# Approximate values from a learned model for real and hypothetical materials (not calculations)

formula  space group  theory  optical dielectric constant (real part, 633 nm)
LaIr<sub>4</sub>Zn<sub>8</sub>  I4/mmm  ML-r2SCAN meta-GGA  -3.9
W2GaC  P63/mmc  ML-r2SCAN meta-GGA  -3.1
Zn<sub>4</sub>Ga<sub>2</sub>Sn<sub>3</sub>  P-1  ML-r2SCAN meta-GGA  -33.8
MnGa2Fe2TcRu2  F-43m  ML-r2SCAN meta-GGA  2.8
MgZrCuSn  F-43m  ML-r2SCAN meta-GGA  7.0
CaFe<sub>2</sub>Ge<sub>2</sub>  I4/mmm  ML-r2SCAN meta-GGA  3.1
InLa7  Fm-3m  ML-r2SCAN meta-GGA  -17.8
Ni2Se  C2/c  ML-r2SCAN meta-GGA  -5.1
Y<sub>3</sub>Hf<sub>2</sub>Mg<sub>5</sub>Zn<sub>2</sub>Rh<sub>4</sub>  P-3m1  ML-r2SCAN meta-GGA  -3.0
Sr<sub>2</sub>Cu<sub>6</sub>P<sub>3</sub>  P-62m  ML-r2SCAN meta-GGA  7.8
HfZn2Ga5  C2/m  ML-r2SCAN meta-GGA  -6.3
RuAg<sub>2</sub>In<sub>4</sub>  I4/mmm  ML-r2SCAN meta-GGA  3.3
Sc<sub>5</sub>Cu<sub>2</sub>Y<sub>5</sub>  C2/m  ML-r2SCAN meta-GGA  -3.6
Sb<sub>5</sub>C<sub>4</sub>S  I4/m  ML-r2SCAN meta-GGA  8.4
SmFeGe  Pnma  ML-r2SCAN meta-GGA  3.8
Zr<sub>6</sub>P<sub>2</sub>N  P-62m  ML-r2SCAN meta-GGA  -1.2
Zr<sub>6</sub>Ti<sub>4</sub>Si<sub>3</sub>Ge<sub>2</sub>  Pnma  ML-r2SCAN meta-GGA  2.7
Fe<sub>3</sub>SnN  P-3m1  ML-r2SCAN meta-GGA  1.0
Ni<sub>2</sub>RhCo<sub>2</sub>  P-3m1  ML-r2SCAN meta-GGA  -14.0
FeRhZr2  P4/mmm  ML-r2SCAN meta-GGA  0.3
Hf<sub>3</sub>Zn<sub>6</sub>Rh<sub>6</sub>Au<sub>7</sub>  R-3m  ML-r2SCAN meta-GGA  -2.7
Ir<sub>2</sub>ZnIn<sub>2</sub>  P4/mbm  ML-r2SCAN meta-GGA  -1.6
ScCuAu4Zn2  Pm  ML-r2SCAN meta-GGA  -9.9
Nb<sub>12</sub>RhPt<sub>3</sub>  Pmmm  ML-r2SCAN meta-GGA  -6.7